A fitted model's guesses for materials that may not exist (not calculations)

ML-r2SCAN+rVV10 with HSE06 band edges gives R-3m PtCoO2(0001) on Imma SiB3(110) (remark: this method failed a lab check) an electron barrier height of 1.0 eV.

ML-r2SCAN+rVV10 with HSE06 band edges gives a PtGe2(110) contact on InGaSb2(112) [zincblende (110)] (remark: this method failed a lab check) an electron barrier height of 0.1 eV.

ML-r2SCAN+rVV10 with HSE06 band edges predicts that an In(110) contact on Dy2O3(110) (remark: this method failed a lab check; 4f levels left out) has an electron barrier height of 1.7 eV.

ML-r2SCAN+rVV10 with HSE06 band edges predicts that Pm-3m PrHg(100) on P41212 MgAs4(100), fit 3 (remark: this method failed a lab check; 4f levels left out) has an electron barrier height of 0.6 eV.

ML-r2SCAN+rVV10 with HSE06 band edges predicts that a ZrGe(001) contact on BaPdS2(110) (remark: this method failed a lab check) has an electron barrier height of 0.0 eV.

ML-r2SCAN+rVV10 with HSE06 band edges gives P4/mmm Ba2Nb5O9(001) on F-43m TiPtSn(110) (remark: this method failed a lab check) an electron barrier height of 0.8 eV.

ML-r2SCAN+rVV10 with HSE06 band edges gives a Nb3Sn(100) contact on Na3PaF8(001) (remark: this method failed a lab check) an electron barrier height of 0.7 eV.

ML-r2SCAN+rVV10 with HSE06 band edges gives a NbP(001) contact on AgAuF4(100) (remark: this method failed a lab check) an electron barrier height of 1.1 eV.